formula & symmetry & functional & effective mass of holes [m_0] \\
\hline
Hg$_3$SnO$_2$Cl$_6$ & #14 & ML-r2SCAN+rVV10 & 3.8 \\
CaY$_2$ReIrH$_{12}$ & #160 & ML-r2SCAN+rVV10 & 4.1 \\